Estimates for ideal, clean interfaces

| Compound | Functional | Remark | W$_{sep}$ [J/m2] |
|---|---|---|---|
| Fm-3m VH2(111) on Pm-3n Nb3Sn(111) | surrogate r²SCAN+rVV10 | - | 2.72 |
| Pnma ZrPtGe(001) on Im-3m Mo(111) | surrogate r²SCAN+rVV10 | - | 4.01 |
| cubic TiRu(100)/cubic SrPd$_2$(100) interface | surrogate r²SCAN+rVV10 | - | 3.45 |
| TiO$_2$(110) (brookite type) with a Ce(111) overlayer | surrogate r²SCAN+rVV10 | this method failed a lab check: a work of adhesion's change between two substrates | 2.57 |
| cubic ZrRh$_3$(111)/4H SiC(11$\bar{2}$0) interface | surrogate r²SCAN+rVV10 | this method failed a lab check: work of separation | 4.28 |
| body-centered cubic Li(110)/anti-K2NiF4-type Ca$_4$Bi$_2$O(001) interface | surrogate r²SCAN+rVV10 | this method failed a lab check: work of separation | 0.66 |
| orthorhombic PtSi(100)/tetragonal Cu$_2$ZnSiTe$_4$(103) interface | surrogate r²SCAN+rVV10 | this method failed a lab check: work of separation | 1.23 |
| orthorhombic BaPdS$_2$(110)/orthorhombic MoO$_3$(100) interface | surrogate r²SCAN+rVV10 | - | 0.58 |
| tetragonal Nb$_5$Ge$_3$(110)/t-HfO$_2$(100) interface | surrogate r²SCAN+rVV10 | this method failed a lab check: work of separation | 2.2 |
| P6/mmm YSi2(10-10) on Imma Zn2SnO4(001) [spinel (100)] | surrogate r²SCAN+rVV10 | this method failed a lab check: work of separation | 1.54 |
| cubic MgPd(111)/cubic PdCu$_3$(111) interface | surrogate r²SCAN+rVV10 | - | 2.91 |
| P4/nmm LaOF(001) on Fm-3m MnO(100) | surrogate r²SCAN+rVV10 | - | 1.13 |
| cubic ScSb(100)/cubic AuZn(110) interface | surrogate r²SCAN+rVV10 | - | 1.31 |
| CaF2-type NiSi$_2$(110)/trigonal Ge$_2$Sb$_2$Te$_5$(0001) interface | surrogate r²SCAN+rVV10 | this method failed a lab check: work of separation | 0.45 |
| Pm-3m CoGa(110) on Fm-3m LiBr(100) | surrogate r²SCAN+rVV10 | this method failed a lab check: work of separation | 0.31 |
| B32 LiGa(100)/P-AuBr(001) interface | surrogate r²SCAN+rVV10 | this method failed a lab check: work of separation | 0.41 |